Estimated by a model fitted to DFT

[ML-r2SCAN+rVV10] film of IrO2(110) [P4_2/mnm] on RuAs2(101) [Pnnm] (remark: this method failed a lab check: work of separation): work per unit area to separate the interface into two free surfaces = 2.5 J m-2